# Predictions of a model fitted to DFT for materials that may not exist (not calculations)

ML-PBEsol predicts that Al2Fe6NbSn3 (space group Cm, No. 8) has an estimated band gap of 0.00 eV.
ML-r2SCANh predicts that RuTi15S32 (space group R-3m, No. 166) has a formation energy of -1.44 eV/atom.